Crystal & Symmetry & Case & Theory & Remark & Acceptor ionization energy (0/−) [eV] \\
\hline
IrGeTe3 & R-3, rhombohedral & H in an interstitial position & ML-r2SCAN+rVV10 with HSE06 band edges & further charges may be stable & 0.39 \\